Estimates, from a fitted model

For each compound: ML-estimated band-gap energy [eV]; ML-estimated formation enthalpy [eV/atom]
FeCuSr₂O₃Se | 1.30 -2.12
Ag2In2SnS6 | 1.71 -0.53
Bi₁.₉₇Sn₀.₀₃Te₂Se | 0.29 -0.21
HfAg₂Se₃ | 1.04 -0.78
Rb2SrSiS4 | 4.04 -1.62
Tl₂SnAs₂Se₅.₇S₀.₃ | 1.18 -0.30
InAs2Se4Br | 1.70 -0.34
Ca3Ga2N4 | 2.90 -0.94